Estimates, from a fitted model

Columns: ML-estimated elastic stiffness constant C33 [GPa]; ML-estimated volume per atom [Å³]; ML-estimated Debye temperature θ_D [kelvin]; ML-estimated bulk modulus [GPa]; ML-estimated modulus of elasticity [GPa]
CdBrF 42.2 20.4 200 40.4 44.1
SrBrCl 56 28.6 210 34.9 38.9
Sr4Sb2O 80 30.1 240 45.8 69